Neural-network predictions for materials that may not exist (not simulated directly)

ML-r²SCAN gives a PtBa2As2(20-1) slab (space group C2/m, #12) a work function φ of 2.72 eV.